| Crystal | Symmetry | System | Method | Remark | Result |
|---|---|---|---|---|---|
| scandium(0001) bonded to B-terminated CuAl2-type ditantalum boride (001) | - | - | ML-r2SCAN+rVV10 | this method failed a lab check | work of separation 4.03 J/m2 |
| Al2 Ca2 Hf2 O9 | Pbcn, No. 60 | Er atom occupying a Ca lattice site (ErCa) | ML-r2SCAN with HSE06 band edges | further charges may be stable; 4f levels left out | transition level ε(1+/0) measured from the VBM 6.03 eV |
| Bi1 Ca1 N1 Sc2 | P4/mmm, No. 123 | - | ML-r2SCAN+rVV10 | - | unscreened plasma frequency 3.66 eV |
| ordered Cd1.5Zn3.5Br8 | Pm, No. 6 | - | ML-DFT-r2SCAN | - | r2SCAN electronic dielectric constant 3.77 |
| Cl4 S1 Sc4 Te3 | P2/c, No. 13 | - | ML-DFT-r2SCAN | - | r2SCAN electronic dielectric constant 6.37 |
| Cu1 Hf1 K1 Te3 | Cmcm, No. 63 | neutral Cu vacancy (VCu), Cu-rich | ML-r2SCAN+rVV10 | - | defect formation enthalpy ΔH_f 0.15 eV |
| chromium aluminum carbide (0001) (P6_3/mmc) on indium phosphide (11-20) (P6_3mc) | - | - | ML-r2SCAN+rVV10 | this method failed a lab check | work of separation 3.07 J/m2 |
| silicon(110)–HfPd3 interface | - | - | ML-r2SCAN with HSE06 band edges | this method failed a lab check | n-type SBH 0.55 eV |